{"compound": "ScIr₂Ru", "space_group": "No. 221", "method": "ML-PBEsol", "ρ(300 K) [micro-ohm cm]": 13}
{"compound": "Nb", "space_group": "Pm-3n", "system": "dilute Ag solute", "method": "ML-r²SCAN", "solution energy E_sol (elemental solute reference) [eV]": 0.5}
{"compound": "As", "space_group": "R-3m", "system": "dilute Ru solute", "method": "ML-r²SCAN+rVV10", "solution energy E_sol (elemental solute reference) [eV]": 0.8}
{"compound": "CdTi₃Sb₂", "space_group": "No. 194", "system": "(101̄0) slab", "method": "ML-r²SCAN", "r2SCAN E_ad(OH) [eV]": -2.2}